Estimates for ideal, clean interfaces

1. P42/nmc ZrO2(001) on P42/ncm AuBr(001): ML-predicted r2SCAN+rVV10 work per unit area to separate the interface into two free surfaces 0.2 J m-2
2. Pd2Si(0001)/Ti2GaC(0001) stack: ML-predicted r2SCAN+rVV10 work per unit area to separate the interface into two free surfaces 4.3 J m-2
3. Ti2O(10-10)/InF3(11-20) stack: ML-predicted r2SCAN+rVV10 (remark: this method failed a lab check: work of separation) work per unit area to separate the interface into two free surfaces 4.1 J m-2
4. Lu2WO6(001)/Sc4C3(110) stack: ML-predicted r2SCAN+rVV10 work per unit area to separate the interface into two free surfaces 2.7 J m-2
5. C2/m TaSb2(001) on I4/mmm KAgO(110): ML-predicted r2SCAN+rVV10 (remark: this method failed a lab check: work of separation) work per unit area to separate the interface into two free surfaces 2.5 J m-2
6. VTc(100)/CsF(100) stack: ML-predicted r2SCAN+rVV10 (remark: this method failed a lab check: work of separation) work per unit area to separate the interface into two free surfaces 0.7 J m-2
7. MoSi2(101)/CuAl(10-1) stack: ML-predicted r2SCAN+rVV10 work per unit area to separate the interface into two free surfaces 3 J m-2
8. Tl(0001)/WB(110): ML-predicted r2SCAN+rVV10 (remark: this method has passed no lab check, and failed one on pairs that react) reversible work per unit area to separate the interface into two free surfaces 1.5 J m-2
9. Cr(100)/hexagonal BN(0001) stack: ML-predicted r2SCAN+rVV10 (remark: this method failed a lab check: work of separation) work per unit area to separate the interface into two free surfaces 0.4 J m-2
10. Fm-3m Co2MnGe(100) on Pm-3m MgAu(111): ML-predicted r2SCAN+rVV10 work per unit area to separate the interface into two free surfaces 2.8 J m-2
11. LaRhO3(110)/MgAl2O4(111) stack: ML-predicted r2SCAN+rVV10 work per unit area to separate the interface into two free surfaces 3.8 J m-2
12. DyH2(111)/IrGe4(10-11) stack: ML-predicted r2SCAN+rVV10 work per unit area to separate the interface into two free surfaces 1.9 J m-2